Formula & Space group & System & Functional & Remark & Result \\
\hline
YCu7Ge2 & P63/mcm & - & ML-DFT-r2SCAN & - & imaginary part of the dielectric constant due to interband transitions at 1.25 eV 30.1 \\
ScCrNi$_{2}$ & P4/mmm & - & ML-DFT-r2SCAN & - & C$_{12}$ 97 GPa \\
Mg$_{4}$Sb$_{6}$N$_{12}$S & I$\bar{4}$3m & carbon incorporated on the nitrogen sublattice & ML-DFT-HSE06 & further charges may be stable & (0/-) charge transition level below the CBM 0.81 eV \\
orthorhombic nickel monosilicide (111)/tetragonal germanium dioxide (110), lattice match 2 & - & - & ML-r2SCAN+rVV10 & - & interface dipole Δ -1.41 eV \\